Surrogate-model predictions

crystal & functional & interfacial work of separation [J m-2] \\
\hline
orthorhombic AuSn$_4$(001)/B2 TiTc(111) stack & surrogate r²SCAN+rVV10 & 3.5 \\
fcc Ag(111)/tetragonal Nb$_5$Si$_3$(100) stack & surrogate r²SCAN+rVV10 & 2.6 \\